Machine-learning estimates, not calculations

I41/amd WB(001) on I41/amd HfSiO4(110) | ML-predicted r2SCAN+rVV10 (remark: this method failed a lab check: work of separation) | work of separation 0.96 J/m²
nickel monoaluminide (110) [Pm-3m] grown on SrIn2P2(0001) [P6_3/mmc] | ML-predicted r2SCAN+rVV10 (remark: this method failed a lab check: work of separation) | work of separation 2.05 J/m²
P4/nmm AgLaOS(102) on Fd-3m Ge(100) | ML-predicted r2SCAN+rVV10 | work of separation 1.31 J/m²
Cmcm NiB(010) on Cmcm BaPd(010) | ML-predicted r2SCAN+rVV10 | work of separation 1.35 J/m²
hafnium dodecaboride (111) [Fm-3m] grown on CoSn(0001) [P6/mmm] | ML-predicted r2SCAN+rVV10 | work of separation 5.45 J/m²
LaCu2(10-11) [P6/mmm] grown on dicalcium silicate (100) [Pnma] | ML-predicted r2SCAN+rVV10 (remark: this method failed a lab check: work of separation) | work of separation 1.13 J/m²
scandium vanadate (110) [I4_1/amd] grown on magnesium fluoride (100) [P4_2/mnm] | ML-predicted r2SCAN+rVV10 | work of separation 1.41 J/m²
tetraindium tritelluride (010) [Pnnm] grown on lithium antimonide (110) [Fm-3m] | ML-predicted r2SCAN+rVV10 | work of separation 0.51 J/m²
pentaniobium trisilicide (110) [I4/mcm] grown on barium ditelluride (112) [I4/mcm] | ML-predicted r2SCAN+rVV10 (remark: this method failed a lab check: work of separation) | work of separation 2.36 J/m²
F-43m SiC(110) on P21/c NdPO4(010) | ML-predicted r2SCAN+rVV10 | work of separation 1.14 J/m²
interface between gallium(010) and ceria(111) | ML-predicted r2SCAN+rVV10 (remark: this method failed a lab check: a work of adhesion's change between two substrates) | work of separation 1.62 J/m²
Pmn21 Ag3AsS4(010) on P41212 TeO2(110) | ML-predicted r2SCAN+rVV10 | work of separation 0.38 J/m²